Provenance: each value below was estimated by a machine-learned model emulating the named method, and none was calculated or measured. Some random noise has been added.

Within the ML-predicted HSE06 approximation, the neutral complex binding energy for substitutional F on the As site with the Sc-on-B substitution as its nearest neighbour in zinc-blende BAs takes the value about 3.48 eV.
With the ML-predicted HSE06 functional, the pair binding energy for a defect pair in germanium with the Ag_Ge substitutional defect next to substitutional Bi on the Ge site (remark: all defects neutral) works out to 0.9 eV.
We report the ML-predicted HSE06 pair binding energy (energy of the isolated neutral defects minus that of the neutral pair) for Ba at a site normally held by Al paired with an interstitial H atom at nearest-neighbour distance in AlAs (F-43m) as 3.0 eV.
This section concerns a single Li interstitial at an interface site in the HfOs/Si(110) stack (remark: an idealized interface), whose interface segregation energy in ML-predicted r2SCAN is -0.4 eV.
With ML-predicted r2SCAN, the segregation energy (best interface site versus semiconductor bulk, negative values favour pile-up) for a single F interstitial at the Si(001) face beneath a layer of PdGa5 (remark: an idealized interface) is about -1.55 eV.
Here the segregation energy (best interface site versus semiconductor bulk, negative values favour pile-up) for one P atom in place of a host Si atom at the buried interface of Sr5Ge3-covered SiGe(001) (remark: an idealized interface) is given by ML-predicted r2SCAN as about -0.3 eV.
For reference, the ML-predicted r2SCAN interface segregation energy for the N-on-Si substitution at the interface of SiGe(001) with an overlayer of Eu (remark: an idealized interface) is -4.72 eV.
